# Values estimated by a neural network for real and hypothetical materials (not simulated directly)

ML-r2SCAN predicts that ThAuNaTe3 [Cmcm] has a predicted E_gap of 1.27 eV.